Rough figures, taken from calculations and perturbed at random

| crystal | symmetry | case | method | remark | result |
|---|---|---|---|---|---|
| HfO2 | Pca21 | Sn on Hf moving with a neighbouring V_Hf in charge state -4, polar orthorhombic | approximate HSE06 | The r2SCAN search in the smaller supercell gave a path whose top lies 0.5 eV above this path's highest saddle in that same cell; The r2SCAN search in 96 sites also met a path whose top is at only about 2.2 eV | long-range migration barrier (along [0 0 1]) 1.85 eV |
| silicon | - | nearest-neighbor pair of a C atom occupying a Si site and Au substituting for Si | approximate HSE06 | - | binding energy (positive if they attract) (Fermi level at mid-gap) 0.35 eV |
| β-Ga2O3 | - | F_O-Ge_Ga complex | approximate HSE06 | - | pair binding energy at total charge +2 -1.26 eV |
| wurtzite GaN | - | Mg on Ga's site next to P on N's site | approximate HSE06 | Mg_Ga–P_N can rearrange into a lower defect | binding energy of the complex formed via Mg_Ga(-1) + P_N(+1) → Mg_Ga–P_N(0) 0.87 eV |
| Hf0.5Zr0.5O2 in hafnia's polar orthorhombic form, with Hf and Zr in alternate (001) planes | - | nearest-neighbor pair of a V_O vacancy and substitutional Al on the Zr sublattice | approximate HSE06 | - | transition level above valence band (+1/0) 4.21 eV |